## LaScO₃/Ba₀.₅Pb₀.₅Hf₀.₇₅Sn₀.₂₅O₃ heterojunction on SrTiO₃(001)
an ML model of a dielectric-dependent hybrid + SOC results
remark: this method failed a lab check
electron barrier from the first layer into the second: -1.82 eV

## β-Al₁.₂₅In₀.₅Ga₀.₂₅O₃/β-(AlₓGa₁₋ₓ)₂O₃ (x = 0.75) heterojunction on β-Ga₂O₃(001)
an ML model of a dielectric-dependent hybrid + SOC results
remark: this method failed a lab check
electron barrier from the first layer into the second: 0.80 eV

## BaHf0.75Ti0.25O3/La0.5Bi0.5Ga0.25Sc0.75O3 on SrHf0.25Sn0.75O3(001)
an ML model of a dielectric-dependent hybrid + SOC results
remark: this method failed a lab check
electron barrier from the first layer into the second: 0.33 eV

## La0.5Bi0.5ScO3/LaAl0.25Sc0.75O3 on LaGaO3(001)
an ML model of a dielectric-dependent hybrid + SOC results
remark: this method failed a lab check
electron barrier from the first layer into the second: 1.66 eV

## β-Al0.5Ga1.5O3/β-Al0.5In0.5GaO3 on β-Ga2O3(−201)
an ML model of a dielectric-dependent hybrid + SOC results
remark: this method failed a lab check
electron barrier from the first layer into the second: -0.24 eV

## La0.5Y0.5ScO3/BaTiO3 on SrTiO3(001)
an ML model of a dielectric-dependent hybrid + SOC results
remark: this method failed a lab check
electron barrier from the first layer into the second: -2.97 eV

## KₓAg₁₋ₓSbO₃ (x = 0.5)/KTaO₃ heterojunction on BiSc₀.₂₅In₀.₇₅O₃(001)
an ML model of a dielectric-dependent hybrid + SOC results
remark: this method failed a lab check
electron barrier from the first layer into the second: 2.01 eV

## β-(AlₓGa₁₋ₓ)₂O₃ (x = 0.625)/β-Ga₂O₃ heterojunction on β-Al₁.₂₅Ga₀.₇₅O₃(010)
an ML model of a dielectric-dependent hybrid + SOC results
remark: this method failed a lab check
electron barrier from the first layer into the second: -1.40 eV

## KTaO₃/La₀.₅Y₀.₅Ga₀.₅Sc₀.₅O₃ heterojunction on SrZr₀.₅Ti₀.₅O₃(001)
an ML model of a dielectric-dependent hybrid + SOC results
remark: this method failed a lab check
electron barrier from the first layer into the second: 2.82 eV

## Sr₀.₅Pb₀.₅Zr₀.₂₅Ge₀.₇₅O₃/BaₓCa₁₋ₓTiO₃ (x = 0.5) heterojunction on KTaO₃(001)
an ML model of a dielectric-dependent hybrid + SOC results
remark: this method failed a lab check
electron barrier from the first layer into the second: -0.80 eV

## BiInO₃/LaScₓLu₁₋ₓO₃ (x = 0.75) heterojunction on LaScO₃(001)
an ML model of a dielectric-dependent hybrid + SOC results
remark: this method failed a lab check
electron barrier from the first layer into the second: 2.09 eV

## PbHfO₃/YScₓIn₁₋ₓO₃ (x = 0.5) heterojunction on K₀.₅Ag₀.₅Ta₀.₅Nb₀.₅O₃(001)
an ML model of a dielectric-dependent hybrid + SOC results
remark: this method failed a lab check
electron barrier from the first layer into the second: 2.62 eV

## CaTiO₃/LaₓY₁₋ₓGaO₃ (x = 0.5) heterojunction on PbTi₀.₅Ge₀.₅O₃(001)
an ML model of a dielectric-dependent hybrid + SOC results
remark: this method failed a lab check
electron barrier from the first layer into the second: 1.87 eV

## CaZrO3/NaSbO3 on NdGaO3(001)
an ML model of a dielectric-dependent hybrid + SOC results
remark: this method failed a lab check
electron barrier from the first layer into the second: -3.26 eV

## SrSnₓTi₁₋ₓO₃ (x = 0.25)/PbZrO₃ heterojunction on KTaO₃(001)
an ML model of a dielectric-dependent hybrid + SOC results
remark: this method failed a lab check
electron barrier from the first layer into the second: 0.29 eV

## BaZrO₃/PbSnO₃ heterojunction on Sr₀.₅Pb₀.₅Zr₀.₂₅Hf₀.₇₅O₃(001)
an ML model of a dielectric-dependent hybrid + SOC results
remark: this method failed a lab check
electron barrier from the first layer into the second: -1.50 eV

## AgTaO₃/NaNbₓSb₁₋ₓO₃ (x = 0.75) heterojunction on PrScO₃(001)
an ML model of a dielectric-dependent hybrid + SOC results
remark: this method failed a lab check
electron barrier from the first layer into the second: -0.48 eV

## β-(AlₓGa₁₋ₓ)₂O₃ (x = 0.375)/β-AlGaO₃ heterojunction on β-Al₁.₂₅Ga₀.₇₅O₃(001)
an ML model of a dielectric-dependent hybrid + SOC results
remark: this method failed a lab check
electron barrier from the first layer into the second: 0.30 eV

## BaTiO₃/LaScO₃ heterojunction on Sr₀.₅Pb₀.₅Zr₀.₇₅Ti₀.₂₅O₃(001)
an ML model of a dielectric-dependent hybrid + SOC results
remark: this method failed a lab check
electron barrier from the first layer into the second: 2.76 eV

## SrZr0.25Sn0.75O3/KTaO3 on Y0.5Bi0.5Sc0.25Lu0.75O3(001)
an ML model of a dielectric-dependent hybrid + SOC results
remark: this method failed a lab check
electron barrier from the first layer into the second: -1.21 eV

## Ba₀.₅Sr₀.₅Sn₀.₂₅Ge₀.₇₅O₃/BiScO₃ heterojunction on KTa₀.₅Sb₀.₅O₃(001)
an ML model of a dielectric-dependent hybrid + SOC results
remark: this method failed a lab check
electron barrier from the first layer into the second: 2.31 eV

## LaAlₓIn₁₋ₓO₃ (x = 0.5)/K₀.₅Na₀.₅Ta₀.₇₅Nb₀.₂₅O₃ heterojunction on SrTiO₃(001)
an ML model of a dielectric-dependent hybrid + SOC results
remark: this method failed a lab check
electron barrier from the first layer into the second: -2.83 eV

## KₓNa₁₋ₓNbO₃ (x = 0.5)/PbTiO₃ heterojunction on LSAT(001)
an ML model of a dielectric-dependent hybrid + SOC results
remark: this method failed a lab check
electron barrier from the first layer into the second: 0.45 eV

## β-Al0.25In0.25Ga1.5O3/β-Al1.25Ga0.75O3 on β-In0.5Ga1.5O3(−201)
an ML model of a dielectric-dependent hybrid + SOC results
remark: this method failed a lab check
electron barrier from the first layer into the second: 0.78 eV